Properties predicted by machine learning for materials that may not exist (not calculations).

ML-r²SCAN+rVV10 run on cubic TaC(100)/cubic CdS(110) junction (remark: this method failed a lab check) finished: work of separation (WoS) = 0.78 J m-2
ML-r²SCAN+rVV10 run on C49 ZrSi2(010)/β-Mo2N(001) junction (remark: this method failed a lab check) finished: work of separation (WoS) = 3.55 J m-2
ML-r²SCAN+rVV10 run on cubic Laves phase PrPt2(110)/zinc-blende ZnTe(110) junction (remark: this method failed a lab check) finished: work of separation (WoS) = 1.57 J m-2
ML-r²SCAN+rVV10 run on tetragonal ZrO2(100)/orthorhombic BiAlO3(001) junction (remark: this method failed a lab check) finished: work of separation (WoS) = 1.43 J m-2
ML-r²SCAN+rVV10 run on cubic Ir(111)/β-BeO2H2(001) junction (remark: this method failed a lab check) finished: work of separation (WoS) = 0.86 J m-2
ML-r²SCAN+rVV10 run on orthorhombic SnS(100)/orthorhombic SrSi6N8(010) junction (remark: this method failed a lab check) finished: work of separation (WoS) = 0.73 J m-2
ML-r²SCAN+rVV10 run on monoclinic HfTe3(001)/cubic MgSe(100) junction, coincidence cell 2 (remark: this method failed a lab check) finished: work of separation (WoS) = 0.31 J m-2
ML-r²SCAN+rVV10 run on trigonal Ta2C(0001)/tetragonal AlInP2(112) [zincblende (110)] junction (remark: this method failed a lab check) finished: work of separation (WoS) = 3.19 J m-2
ML-r²SCAN+rVV10 run on hexagonal BN(0001)/orthorhombic MoO3(100) junction (remark: this method failed a lab check) finished: work of separation (WoS) = 0.23 J m-2
ML-r²SCAN+rVV10 run on Pm-3m YAg(100) on P63/mmc WSe2(0001) (remark: this method failed a lab check) finished: work of separation (WoS) = 1.32 J m-2
ML-r²SCAN+rVV10 run on cubic ScPt3(100)/tetragonal La2O2Se(102) junction (remark: this method failed a lab check) finished: work of separation (WoS) = 1.47 J m-2
ML-r²SCAN+rVV10 run on hexagonal WB2(10-12)/tetragonal ZnSiAs2(100) junction, coincidence cell 3 (remark: this method failed a lab check) finished: work of separation (WoS) = 1.86 J m-2